Estimates, from a fitted model

Columns: ML-estimated enthalpy of formation from the elements [eV/atom]; ML-estimated Debye temperature [kelvins]
NbNi2 = -0.23 402
CaPtCl6 = -1.40 168
Te3P = 0.07 135
AsF4 = -2.14 199
CdH30C13 = -0.06 269
SbPH4Cl6 = -0.59 162
Pt5Sb3 = -0.40 193
CeC (Fm-3m, #225) = -0.48 296
HfAl1.9Zn1.1 = -0.44 413
MoSiO4 = -2.51 655
AlCo8Ni2 = -0.15 449
F4P = -2.49 187
GdCo0.9Cu0.1O2.968 = -2.57 440
MnH6WO7 = -1.48 348
Nd2Al2SeO9 = -2.95 490
CaCu3O4 = -1.40 397
BaIn3 (Pm-3m, #221) = -0.43 188
NaHf2PdF11 = -3.35 274
POs = -0.40 376
KV2Bi3O10 = -1.93 269
FeNi2Sn = -0.19 275
AgZr2V3O12 = -2.66 381
NRb3 (P6_3/mmc, #194) = 0.09 105
LiSb5O8 (P-1, #2) = -1.56 256